Predictions of a model fitted to DFT for real and hypothetical materials (not simulated directly).

formula; symmetry; method; Cl adsorption energy (RPBE) [eV]
cubic ThGe3 (111) surface; Pm-3m; ML-RPBE; -1.43